# Surrogate-model predictions (not calculations)

We ran ML-r2SCAN on Sr2MgIr3Sn4 [P-4m2, #115] and found that its interband imaginary permittivity ε″ at 1.25 eV is 22.4.
When Ti4C3Sb [P63/mmc, #194] is calculated with ML-r2SCAN, the interband imaginary permittivity ε″ at 1.25 eV is 30.8.
We ran ML-r2SCAN on YNi6Sn6 [Immm, #71] and found that its interband imaginary permittivity ε″ at 1.25 eV is 26.3.
We ran ML-r2SCAN on Ca2GaZnSn2 [P-6m2, #187] and found that its interband imaginary permittivity ε″ at 1.25 eV is 12.4.
We ran ML-r2SCAN on Zr2Co9Al [P4/mmm, #123] and found that its interband imaginary permittivity ε″ at 1.25 eV is 38.1.
When CuNi6GePd [Fd-3m, #227] is calculated with ML-r2SCAN, the interband imaginary permittivity ε″ at 1.25 eV is 36.6.
We ran ML-r2SCAN on Sc2GaCu4MoPt5 [Imma, #74] and found that its interband imaginary permittivity ε″ at 1.25 eV is 33.7.
When Sc2ZnAu [P4/mmm, #123] is calculated with ML-r2SCAN, the interband imaginary permittivity ε″ at 1.25 eV is 14.9.